## Sr₂F₃I (No. 164)
ML-DFT (r2SCAN) results
ionic permittivity: 4.7

## Ca₃Ba₅Te₈ (No. 81)
ML-r2SCAN and r2SCAN+rVV10 results
ionic permittivity: 7.0

## KNaGdTaO5 (P4/nmm)
ML-r2SCAN and HSE06 results
ionic permittivity: 9.5

## NiSiN₂O₈ (No. 12)
ML-DFT (r2SCAN) results
ionic permittivity: 2.68

## CoSrP₄O₁₂ (No. 15)
ML-r2SCAN+U and HSE06 results
ionic permittivity: 3.42

## V₃Ba₂PO₁₂ (No. 60)
ML-r2SCAN and HSE06 results
ionic permittivity: 8.6

## ZnSnSb2 (I-42d)
ML-r2SCAN and r2SCAN+rVV10 results
ionic permittivity: 1.45

## Pr3Sc5O12 (I-43m)
ML-DFT (r2SCAN) results
ionic permittivity: 12.1

## NbFeO₄ (No. 113)
ML-r2SCAN+U and HSE06 results
ionic permittivity: 96

## Ga₂Mg₂TeS₃ (No. 5)
ML-DFT (r2SCAN) results
ionic permittivity: 3.10

## Y4SnPb3F28 (C2/m)
ML-r2SCAN and r2SCAN+rVV10 results
ionic permittivity: 5.6

## Zn₂HgS₃ (No. 36)
ML-r2SCAN and r2SCAN+rVV10 results
ionic permittivity: 4.7

## TeHO₃F (No. 9)
ML-r2SCAN and r2SCAN+rVV10 results
ionic permittivity: 7.8

## AlInCu₂Se₂S₂ (No. 5)
ML-DFT (r2SCAN) results
ionic permittivity: 2.61

## BaTa₂O₁₁As₂ (No. 167)
ML-DFT (r2SCAN) results
ionic permittivity: 19.5

## Cs3Mn2F7 (I4/mmm)
ML-r2SCAN+U and HSE06 results
ionic permittivity: 5.7

## willemite (Zn₂SiO₄)
ML-DFT (r2SCAN) results
ionic permittivity: 3.77

## Ba2(HF2)(ZrF6)F2 (P-1)
ML-r2SCAN and r2SCAN+rVV10 results
ionic permittivity: 6.7

## AlCaSiN₃ (No. 4)
ML-r2SCAN and HSE06 results
ionic permittivity: 6.5

## C₆H₈BKN₄ (No. 36)
ML-r2SCAN and r2SCAN+rVV10 results
ionic permittivity: 0.86

## La3NdSc4O12 (C2/m)
ML-DFT (r2SCAN) results
ionic permittivity: 24.7

## Ag₃La₃As₄ (No. 194)
ML-DFT (r2SCAN) results
ionic permittivity: 12.9

## WSbOF9 (P21/c)
ML-r2SCAN and r2SCAN+rVV10 results
ionic permittivity: 2.46

## Mg2ScSbO6 (C2/m)
ML-r2SCAN+U and HSE06 results
ionic permittivity: 9.6